Properties predicted by machine learning for real and hypothetical materials.

ML-r2SCAN+rVV10 with HSE06 band edges run on Rh(111) on Li3PO4(010) (lithiophosphate structure) finished: ΦBn = 4.51 eV